Approximate values: calculated results with some random noise added.

The table lists the approximate HSE06+SOC hole barrier from the first layer into the second for the In<sub>x</sub>Al<sub>1−x</sub>P (x = 0.625)–Ge<sub>1−x</sub>Sn<sub>x</sub> (x = 0.0625) heterointerface (substrate: Ge(110)) as -1.4 eV.
Modelling H as an interstitial at the interface of In0.5Ga0.5P on GaAs(001) (1.56×10¹⁴ per cm²) with approximate HSE, one finds that the segregation energy (from the interior of GaAs) is -0.14 eV.
In this work, the migration barrier (within the (0 0 1) plane) for Sn migration by the interstitial mechanism in GaN (P63mc, wurtzite, charge +4) (remark: In r2SCAN a form with the displaced host atom further from the guest, or the host further rearranged, lies up to 0.5 eV below the lowest compact form) at the approximate HSE level is 1.77 eV.
For P in place of N at the interface of AlN on GaN(0001) (2.85×10¹⁴ per cm²), the energy relative to the main interface site (in place of N, in the interior of GaN) expected from approximate r²SCAN is about 0.00 eV.
